Machine-learning estimates, not calculations

* cubic ZrC(100)/γ-AgI(110) junction: ML-estimated r2SCAN+rVV10 (remark: this method failed a lab check: work of separation) separation work 0.8 J/m2
* rhombohedral MgPdF6(0001)/rhombohedral RbTbSe2(10-14) junction: ML-estimated r2SCAN+rVV10 separation work 1.3 J/m2
* antifluorite Na2Te(111)/cubic ErNiSb(110) junction: ML-estimated r2SCAN+rVV10 separation work 0.6 J/m2
* rhombohedral LaCuO3(11-20)/orthorhombic IrSi(101) junction: ML-estimated r2SCAN+rVV10 separation work 3.4 J/m2
* cubic TiW(111) [bcc (111)]/orthorhombic TlI(010) junction: ML-estimated r2SCAN+rVV10 (remark: this method failed a lab check: work of separation) separation work 1.2 J/m2
* tetragonal WSi2(110)/tetragonal K2MgH4(001) junction: ML-estimated r2SCAN+rVV10 (remark: this method failed a lab check: work of separation) separation work 1.1 J/m2
* orthorhombic TiSi(001)/hexagonal Tc(0001) junction: ML-estimated r2SCAN+rVV10 separation work 4.3 J/m2
* zinc-blende AlSb(110)/orthorhombic Rh2O3(010) junction: ML-estimated r2SCAN+rVV10 separation work 2.6 J/m2
* I41/a ZrGeO4(001) on P-421m BaS3(001): ML-estimated r2SCAN+rVV10 separation work 0.5 J/m2
* Pnma SrNbO3(101) on Pm-3m Mg3NF3(100): ML-estimated r2SCAN+rVV10 (remark: this method failed a lab check: work of separation) separation work 2.9 J/m2
* Fm-3m Co2MnSi(111) on Fm-3m Au(111): ML-estimated r2SCAN+rVV10 separation work 3.1 J/m2
* Co(0001)/Sn-terminated Zr2SnC(0001) (211 MAX structure) interface: ML-estimated r2SCAN+rVV10 (remark: this method has passed no lab check, and failed one on pairs that react) ideal work of separation (W_sep) 3.3 J/m2
* Fd-3m Ti2C(100) on R-3m CuCrO2(1-102): ML-estimated r2SCAN+rVV10 (remark: this method failed a lab check: work of separation) separation work 2.6 J/m2
* fcc Ag(110)/rock-salt NdS(100) junction: ML-estimated r2SCAN+rVV10 separation work 1.3 J/m2
* antiperovskite Ti3InN(100)/orthorhombic AlGaN2(100) [wurtzite (11-20)] junction: ML-estimated r2SCAN+rVV10 (remark: this method failed a lab check: work of separation) separation work 2.5 J/m2
* hexagonal Ti2GaC(10-10)/bcc W(110) junction: ML-estimated r2SCAN+rVV10 separation work 3.3 J/m2
* P63/mmc Re(10-11) on P21/c MoO2(100): ML-estimated r2SCAN+rVV10 separation work 2.8 J/m2
* Au(111)/Al2SiO5(101) (andalusite structure) interface: ML-estimated r2SCAN+rVV10 (remark: this method failed a lab check: a work of adhesion's change between two substrates) ideal work of separation (W_sep) 0.4 J/m2
* tetragonal KAlF4(001)/HfO2(010) (Pbca) junction: ML-estimated r2SCAN+rVV10 separation work 0.3 J/m2
* L12 VRh3(100)/cubic MgAl2O4(100) junction: ML-estimated r2SCAN+rVV10 (remark: this method failed a lab check: work of separation) separation work 2.3 J/m2
* hexagonal Tc(10-10)/cubic ScAl3(110) junction: ML-estimated r2SCAN+rVV10 separation work 3.5 J/m2
* Fd-3m Si(110) on Fm-3m NaBr(100): ML-estimated r2SCAN+rVV10 separation work 0.2 J/m2
* hexagonal Ti2AlC(0001)/tetragonal WB(001) junction: ML-estimated r2SCAN+rVV10 separation work 5.4 J/m2
* CuZn(110) on GeO2(101) (rutile structure): ML-estimated r2SCAN+rVV10 (remark: this method failed a lab check: a work of adhesion's change between two substrates) ideal work of separation (W_sep) 1.5 J/m2